Estimates for ideal, clean interfaces

estimated r2SCAN+rVV10 gives P6/mmm LaZn5(11-21) on a P63/mmc TiSe(10-10) substrate a work of separation of 1.5 J m⁻². estimated r2SCAN+rVV10 gives Pm-3m TaIr3(111) on a C2/c SrGa4O7(100) substrate (remark: this method failed a lab check: work of separation) a work of separation of 2.5 J m⁻². estimated r2SCAN+rVV10 predicts that a Ca(001) coating on V2C(111) (ζ-Fe2N type) (remark: this method has passed no lab check, and failed one on pairs that react) has a work of separation of 2.09 J m⁻². estimated r2SCAN+rVV10 gives Pm-3m SrMg(110) on Fm-3m Pd(110) a work of separation of 3.35 J m⁻². estimated r2SCAN+rVV10 gives a K(110) coating on KBr(001) (rock salt type) (remark: this method failed a lab check: a work of adhesion's change between two substrates) a work of separation of 0.19 J m⁻². estimated r2SCAN+rVV10 predicts that I4/mmm In(110) on P63mc GaN(0001)B (remark: this method failed a lab check: work of separation) has a work of separation of 2.2 J m⁻². estimated r2SCAN+rVV10 predicts that Fm-3m NbN(100) on a Pm-3m SrMg(100) substrate has a work of separation of 1.58 J m⁻². estimated r2SCAN+rVV10 gives Fm-3m HfB12(110) on a Pm-3m TlCl(110) substrate (remark: this method failed a lab check: work of separation) a work of separation of 1.18 J m⁻². estimated r2SCAN+rVV10 predicts that R-3m B6As(01-12) on P63/mmc GaS(0001) has a work of separation of 0.95 J m⁻². estimated r2SCAN+rVV10 gives Fm-3m Au(110) on an I4/mmm OsAl2(001) substrate (remark: this method failed a lab check: work of separation) a work of separation of 3.18 J m⁻². estimated r2SCAN+rVV10 predicts that F-43m AlP(110) on an I-42d AgGaS2(101) substrate has a work of separation of 0.9 J m⁻². estimated r2SCAN+rVV10 gives Pm-3m VRh3(110) on a Fd-3m SrPd2(100) substrate a work of separation of 3.51 J m⁻². estimated r2SCAN+rVV10 predicts that a Ru(0001) coating on LiYF4(101) (scheelite type) (remark: this method failed a lab check: a work of adhesion's change between two substrates) has a work of separation of 0.59 J m⁻². estimated r2SCAN+rVV10 gives P4/mmm TiAl(001) on a P63/mmc YCuO2(11-22) substrate (remark: this method failed a lab check: work of separation) a work of separation of 2.83 J m⁻². estimated r2SCAN+rVV10 predicts that Fdd2 Y3Ge5(011) on a C2/c Ba2ZnO3(001) substrate (remark: this method failed a lab check: work of separation) has a work of separation of 1.61 J m⁻². estimated r2SCAN+rVV10 gives Fm-3m Rh(110) on a P42/n Zr3Si(100) substrate a work of separation of 5.79 J m⁻². estimated r2SCAN+rVV10 gives P4/mbm Hf3Ge2(100) on a Fm-3m PbSe(110) substrate (remark: this method failed a lab check: work of separation) a work of separation of 2.01 J m⁻². estimated r2SCAN+rVV10 gives Pmmn TaNi3(001) on R-3c NaNO3(0001) (remark: this method failed a lab check: work of separation) a work of separation of 1.56 J m⁻². estimated r2SCAN+rVV10 gives P63/mmc Cr2AlC(0001) on a Pmmn TaNi3(001) substrate a work of separation of 5.27 J m⁻². estimated r2SCAN+rVV10 gives Pm-3m LuMg(110) on P6/mmm ZrB2(10-11) a work of separation of 3.08 J m⁻². estimated r2SCAN+rVV10 predicts that Imma BaAg2(112) on Pm-3m HoTl(110) has a work of separation of 1.57 J m⁻². estimated r2SCAN+rVV10 gives I41/amd WB(001) on a Pm-3m ZrRh3(100) substrate a work of separation of 4.95 J m⁻². estimated r2SCAN+rVV10 gives I4/mcm Hf2Ge(112) on a Fd-3m YPt2(111) substrate a work of separation of 4.31 J m⁻². estimated r2SCAN+rVV10 gives P63/m AcCl3(10-10) on a Fm-3m KF(100) substrate a work of separation of 0.29 J m⁻². estimated r2SCAN+rVV10 predicts that I4/mcm Mo5Ge3(101) on an I4/mmm NbPd3(112) substrate has a work of separation of 3.85 J m⁻². estimated r2SCAN+rVV10 gives a Tl(0001) coating on TiO2-terminated BaTiO3(001) (cubic perovskite type) (remark: this method failed a lab check: a work of adhesion's change between two substrates) a work of separation of 0.72 J m⁻². estimated r2SCAN+rVV10 predicts that Pm-3m HfIr3(111) on Pm-3m RuAl(111) has a work of separation of 4.7 J m⁻². estimated r2SCAN+rVV10 gives Pnma LaScO3(100) on a P-4m2 AlGaAs2(100) [zincblende (110)] substrate a work of separation of 1.92 J m⁻². estimated r2SCAN+rVV10 gives Fm-3m Ir2P(111) on Fd-3m Si(111) (remark: this method failed a lab check: work of separation) a work of separation of 3.51 J m⁻². estimated r2SCAN+rVV10 predicts that P63/mmc Mg(0001) on a Cmcm SnSe(010) substrate (remark: this method failed a lab check: work of separation) has a work of separation of 0.57 J m⁻². estimated r2SCAN+rVV10 predicts that R-3c Zr3O(0001) on a P42/mnm MoO2(100) substrate has a work of separation of 4.11 J m⁻². estimated r2SCAN+rVV10 predicts that Im-3m Na(110) on Pm-3m ZrRh3(110) has a work of separation of 1.62 J m⁻².